Machine-learning estimates, not calculations

surrogate r²SCAN+rVV10 predicts that Fm-3m Cu(111) on R-3m La2GeI2(0001) (remark: this method failed a lab check: work of separation) has a separation work of 0.5 J/m². surrogate r²SCAN+rVV10 gives hexagonal zinc oxide (10-10) deposited on cubic strontium telluride (100) a separation work of 0.9 J/m². surrogate r²SCAN+rVV10 predicts that hexagonal magnesium diboride (10-10) deposited on orthorhombic AlGaN2(100) [wurtzite (11-20)] (remark: this method failed a lab check: work of separation) has a separation work of 2.7 J/m². surrogate r²SCAN+rVV10 predicts that P63/mmc Pt2Si3(0001) on Pnma NiGe(101) has a separation work of 2.6 J/m². surrogate r²SCAN+rVV10 gives Pm-3m PdCu3(100) on I4/mmm NbPd3(001) a separation work of 3.9 J/m². surrogate r²SCAN+rVV10 gives C49 zirconium disilicide (010) deposited on trigonal V6C5(0001) a separation work of 4.5 J/m². surrogate r²SCAN+rVV10 predicts that trigonal magnesium chloride (0001) deposited on rhombohedral KErTe2(10-14) has a separation work of 0.2 J/m². surrogate r²SCAN+rVV10 gives NiAl(110) on PdSi(011) (MnP structure) (remark: this method has passed no lab check, and failed one on pairs that react) an ideal work of separation (W_sep) of 2.5 J/m². surrogate r²SCAN+rVV10 gives tetragonal copper gallium sulfide (110) deposited on cubic cesium bromide (110) a separation work of 0.4 J/m². surrogate r²SCAN+rVV10 predicts that L12 NbIr3(110) deposited on pyrochlore lanthanum zirconate (110) (remark: this method failed a lab check: work of separation) has a separation work of 1.7 J/m². surrogate r²SCAN+rVV10 gives I4/mcm Ir3Si(110) on Fm-3m Co2FeSi(110) a separation work of 5.1 J/m². surrogate r²SCAN+rVV10 gives CrB-type nickel monoboride (010) deposited on C15 HfMo2(111) a separation work of 4.2 J/m². surrogate r²SCAN+rVV10 gives hexagonal molybdenum ditelluride (0001) deposited on trigonal CaCd2Sb2(0001) a separation work of 0.4 J/m². surrogate r²SCAN+rVV10 gives hexagonal Mo2GaC(0001) deposited on rhombohedral lanthanum aluminate (11-20) (remark: this method failed a lab check: work of separation) a separation work of 2.1 J/m². surrogate r²SCAN+rVV10 gives Fm-3m LaS(100) on P4mm BaTiO3(110) (remark: this method failed a lab check: work of separation) a separation work of 1.6 J/m². surrogate r²SCAN+rVV10 gives tetragonal Mo3B2(110) deposited on hexagonal BaAg5(10-10) a separation work of 2.5 J/m².